Estimates from a network trained on simulations for real and hypothetical materials.

Q: What does ML-r²SCAN give for the (0001) surface of Ta4GeSbN2 (space group P63/mmc)?
A: The work function Φ is 4.96 eV.

Task: estimate the ML-r2SCAN+rVV10 with HSE06 band edges result for PbTe(110) on Te2O5(10-1), coincidence cell 2.
Answer: valence-band offset (PbTe minus Te2O5) 2.81 eV